Rough figures, taken from calculations and perturbed at random.

In this work, the E_b (energy released on pairing) for (N_O–P_Si)′′ formed from N_O′ + P_Si′ for N on O's site next to P on Si's site in HfSiO4 (I41/amd) at the approximate PBE0 level is 0.15 eV.
With exchange and correlation described by approximate DFT-r2SCAN, the E_b (energy released on pairing) for (V_O–V_Si)′′ formed from V_O•• + V_Si′′′′ for the O vacancy adjacent to the Si vacancy in zircon-type HfO₄Si (remark: v_O–v_Si can rearrange into a lower defect; v_Si(-4) may not be converged; v_Si can rearrange into a lower defect) is about 5.7 eV.
The entry for S on O's site next to S on O's site in beta-Ga2O3 (C2/m) records the approximate PBE0 E_b (energy released on pairing) for (S_O–S_O)× formed from S_O× + S_O× as 0.2 eV.
When a Re-on-W substitution adjacent to the S vacancy in tungstenite (S₂W) (P6₃/mmc) (remark: the donor level of Re_W is probably too deep) is treated with approximate DFT-HSE06, the E_b (energy released on pairing) for (Re_W–V_S)′ formed from Re_W× + V_S′ is about 0.65 eV.
Method: approximate DFT-HSE06; property: E_b (energy released on pairing) for (Re_W–V_W)× formed from Re_W• + V_W′; structure: Re on W's site next to a vacancy of W in 2H-WS2 (P63/mmc) (remark: the donor level of Re_W is probably too deep); value: 0.54 eV.
